Estimates for ideal, clean interfaces

Crystal & Functional & Remark & Work of interfacial separation [J m⁻²] \\
\hline
SiS2(100) covered by Cu3Sn(100) & ML-estimated r²SCAN+rVV10 & this method failed a lab check: work of separation & 0.23 \\